Hf₃S₁₇Ta₄Ti₆W (10-15) surface [P6₃/mmc]; ML-r²SCAN+D4; surface energy per unit area 1.44 J m-2
Nb₁₂P₃Sn (20-25) surface [R-3m]; ML-r2SCAN meta-GGA; surface energy per unit area 2.17 J m-2
Ti4Ir7Si6 [Im-3m], (310) surface; ML-r2SCAN meta-GGA; surface energy per unit area 2.19 J m-2
BeV₄ (100) surface [Fmmm]; ML-r2SCAN meta-GGA; surface energy per unit area 2.61 J m-2
Ag₂Mo₂O₇ (silver dimolybdate) [P-1], (001) face; ML-DFT (PBEsol); surface energy per unit area 0.32 J m-2
Cu2Te3 [C2/m], (113) surface; ML-r²SCAN+rVV10; surface energy per unit area 0.34 J m-2
BF₇Se (102) surface [Pnma]; ML-r2SCAN meta-GGA; surface energy per unit area 0.11 J m-2
Au₆Ge₅S₉ (021) surface [P222₁]; ML-r²SCAN+rVV10; surface energy per unit area 0.47 J m-2
BaBi₂Pt (010) surface [Cmmm]; ML-r²SCAN+rVV10; surface energy per unit area 0.57 J m-2
K₃SSbTe₃ (01-18) surface [R3m]; ML-r²SCAN+rVV10; surface energy per unit area 0.28 J m-2
ordered BaZr₀.₅Ti₀.₅N₂ (110) surface [P4mm]; ML-r2SCAN meta-GGA; surface energy per unit area 1.21 J m-2
Ba3Se4O11 [P-1], (110) surface; ML-r²SCAN+rVV10; surface energy per unit area 0.43 J m-2
Cl₆TlV (100) surface [C2/c]; ML-r²SCAN+rVV10; surface energy per unit area 0.19 J m-2
Cr₄NO (21-1) surface [P2₁/c]; ML-r²SCAN+rVV10; surface energy per unit area 1.91 J m-2
Al₃Fe₄Ga₂HO₁₄ (11-20) surface [P3m1]; ML-r2SCAN meta-GGA; surface energy per unit area 1.58 J m-2
Nd₅PSe₄ (010) surface [Immm]; ML-r2SCAN meta-GGA; surface energy per unit area 0.59 J m-2
Ge₂KRh (10-10) surface [P-6m2]; ML-r2SCAN meta-GGA; surface energy per unit area 0.52 J m-2
Ca2ZnAs2 [Ibam], (110) surface; ML-r2SCAN meta-GGA; surface energy per unit area 0.70 J m-2
Ca2Sb2Te2S3 [P-3m1], (10-11) surface; ML-r²SCAN+rVV10; surface energy per unit area 0.46 J m-2
FeNa₂O₁₂ScSi₄ (100) surface [C2]; ML-r²SCAN+U; surface energy per unit area 1.32 J m-2
Mg₂SnSrTe₄ (100) surface [Fmm2]; ML-r2SCAN meta-GGA; surface energy per unit area 0.27 J m-2
Ag₂HfIr (110) surface [Fm-3m]; ML-r2SCAN meta-GGA; surface energy per unit area 1.36 J m-2
WMoB [Fmmm], (100) surface; ML-r2SCAN meta-GGA; surface energy per unit area 3.25 J m-2
Ag13Ga5 [Pm], (10-3) surface; ML-r2SCAN meta-GGA; surface energy per unit area 0.87 J m-2